Estimates, from a fitted model

Each compound, then its ML-estimated band gap E_g [eV]
Mg2GeS4, 3.2
Ba0.08Ca0.92P0.06O, 5.3
CuBTe2, 2.1
I6NaRb2Y, 3.7
BeAg2SnSe4, 1.6
RbNa3YGaSe5, 2.6
La5As2O9H3, 2.6
Eu2S3, 1.7